Estimates for ideal, clean interfaces

FeB-type ZrGe (010)/orthorhombic Ba₂ZnBi₂ (011) junction / ML-predicted r2SCAN+rVV10 (remark: this method failed a lab check: work of separation) / work of separation 1.3 J/m²
R-3m Y2C(0001) on I41/amd MoB(001) / ML-predicted r2SCAN+rVV10 / work of separation 3.5 J/m²
B35 CoSn (0001)/TiAl3-type NbGa₃ (001) junction / ML-predicted r2SCAN+rVV10 / work of separation 3.4 J/m²
hexagonal Nb₂GaC (0001)/face-centered cubic Pb (111) junction / ML-predicted r2SCAN+rVV10 / work of separation 2.6 J/m²
hexagonal WN (0001)/orthorhombic Cu₂SnTe₃ (101) junction / ML-predicted r2SCAN+rVV10 / work of separation 2.5 J/m²
TiO₂ (100) (P4₂/mnm)/cubic BaO (100) junction / ML-predicted r2SCAN+rVV10 / work of separation 0.5 J/m²
cubic NaBr (100)/orthorhombic SrHfO₃ (010) junction / ML-predicted r2SCAN+rVV10 / work of separation 1.1 J/m²
cubic LaPd₃ (100)/hexagonal MgB₂ (10-11) junction / ML-predicted r2SCAN+rVV10 / work of separation 3.2 J/m²